Machine-learning estimates, not calculations

hexagonal Co(0001)/tetragonal TiGa$_{3}$(001) by ML-r²SCAN+rVV10 → work of separation 4.1 J/m²
hexagonal Zr$_{5}$Ge$_{3}$(10$\bar{1}$0)/hexagonal LaCu$_{2}$(10$\bar{1}$1) by ML-r²SCAN+rVV10 → work of separation 2.7 J/m²
SrMg₂N₂(0001)/Rb₂PtCl₆(111) by ML-r²SCAN+rVV10 → work of separation 0.7 J/m²
orthorhombic YGe(001)/cubic BaSnO$_{3}$(110) by ML-r²SCAN+rVV10 (remark: this method failed a lab check: work of separation) → work of separation 2.1 J/m²
tetragonal LaCuOS(102)/tetragonal ZnGeAs$_{2}$(110) by ML-r²SCAN+rVV10 → work of separation 1 J/m²
bcc Li(110)/monoclinic BiVO$_{4}$(010) by ML-r²SCAN+rVV10 (remark: this method failed a lab check: work of separation) → work of separation 2.1 J/m²
cubic LaNi$_{2}$(110)/fcc Pt(100) by ML-r²SCAN+rVV10 → work of separation 4.5 J/m²
Pm-3m MgPd(100) on R-3m KLaS2(0001) by ML-r²SCAN+rVV10 (remark: this method failed a lab check: work of separation) → work of separation 0.4 J/m²
Cmcm SrSn(010) on Cmcm LaRh(001) by ML-r²SCAN+rVV10 → work of separation 1.1 J/m²
cubic TiW(110) [bcc (110)]/rhombohedral KErTe$_{2}$(10$\bar{1}$4) by ML-r²SCAN+rVV10 (remark: this method failed a lab check: work of separation) → work of separation 1.5 J/m²
P212121 ZnO2H2(001) on F-43m TiCoSb(110) by ML-r²SCAN+rVV10 → work of separation 1.5 J/m²
α-Ga(100)/cubic BaS(100) by ML-r²SCAN+rVV10 (remark: this method failed a lab check: work of separation) → work of separation 0.6 J/m²